Properties predicted by machine learning for real and hypothetical materials (not simulated directly)

[ML-DFT (r2SCAN)] BaHf2Al2Ni4Sn2F (P4mm, No. 99): bare plasma frequency ω_pl = 3.16 eV
[ML-hybrid DFT (HSE06)] Na9CeGe4S12 (C2, No. 5): predicted band gap E_g = 3.15 eV